Estimates, from a fitted model

Columns: ML-estimated C12 [GPa]; ML-estimated volume per atom V₀ [Å³ per atom]; ML-estimated formation enthalpy per atom [eV/atom]
BiAg5Br8 = 22.7 28 -0.55
Zr6Yb6SiO23 = 97 12.2 -3.7
MnBiS4 = 32.8 22 -0.49
Zn2Si = 47.4 17.4 -0.06
Mg0.98Ag0.02 = 25.2 23 -0.01
cubic RbHg2SbCl6 [Fm-3m, No. 225] = 13.1 30 -1.1
Tl3SbSe3 [R3m] = 12.8 30 -0.35
NdFeBRu3 = 133 14.6 -0.27
Al29Lu3Ca10Si4 = 35.9 20 -0.42
K2SBr6 = 12.9 31 -0.9
Mn0.729Mg1.701Fe0.47Ca0.12Al1.98Si3O12 = 116 9.9 -3.1
Ti0.25Hf0.75C = 112 12.2 -1.0
MnGaAg2 = 85 16.3 -0.07
Al2B = 70 12.5 -0.10
Fe0.72Mg0.28 = 71 13.8 0.03
ReCu2 = 152 12.8 0.12